Estimated by a model fitted to DFT

With ML-estimated r2SCAN+rVV10, we obtain for P-6m2 TaN(11-20) on R-3c Al6Ge5(10-11) (remark: this method failed a lab check: work of separation) a work of separation W_sep of 3.3 J/m^2. With ML-estimated r2SCAN+rVV10, we obtain for Pbcn Rh2S3(100) on Pn-3m Cu2O(110) a work of separation W_sep of 1.5 J/m^2. Calculations on a tetragonal Mo₅Si₃(100)/hexagonal Ho(10-11) stack with ML-estimated r2SCAN+rVV10 yield a work of separation W_sep of 3.5 J/m^2. With ML-estimated r2SCAN+rVV10, we obtain for a CsCl-type ThTe(111)/hexagonal Tc(0001) stack a work of separation W_sep of 3.1 J/m^2. With ML-estimated r2SCAN+rVV10, we obtain for a cubic GaSb(110)/rhombohedral KLaO₂(10-14) stack a work of separation W_sep of 0.4 J/m^2. Calculations on a hexagonal Mg(10-11)/α-Pt₂Si(100) stack with ML-estimated r2SCAN+rVV10 yield a work of separation W_sep of 2.8 J/m^2. With ML-estimated r2SCAN+rVV10, we obtain for an AlB2-type YSi₂(11-20)/tetragonal LuVO₄(100) stack (remark: this method failed a lab check: work of separation) a work of separation W_sep of 0.6 J/m^2. With ML-estimated r2SCAN+rVV10, we obtain for a cubic BeS(110)/orthorhombic GeAsSe(001) stack a work of separation W_sep of 0.2 J/m^2. Calculations on Fm-3m Pt(111) on Pm-3m CuAu3(100) with ML-estimated r2SCAN+rVV10 yield a work of separation W_sep of 3.6 J/m^2. With ML-estimated r2SCAN+rVV10, we obtain for a CrB-type TaB(010)/delafossite PtCoO₂(0001) stack a work of separation W_sep of 7 J/m^2. With ML-estimated r2SCAN+rVV10, we obtain for I4/mcm CuAl2(110) on P63/mmc La(0001) a work of separation W_sep of 2.6 J/m^2. With ML-estimated r2SCAN+rVV10, we obtain for a cubic NiMnSb(111)/fluorite-type NiSi₂(111) stack a work of separation W_sep of 2.7 J/m^2. With ML-estimated r2SCAN+rVV10, we obtain for a rhombohedral PtTe(0001)/monoclinic MgWO₄(010) stack (remark: this method failed a lab check: work of separation) a work of separation W_sep of 0.3 J/m^2.